Q: What does ML-GW (G₀W₀@r2SCAN) give for Nd2O2Se [P-3m1, #164] (remark: 4f levels left out)?
A: The predicted band gap is 3.80 eV.

Task: estimate the ML-TASK result for WMoSe2S2 [P-6m2].
Answer: predicted band gap 1.05 eV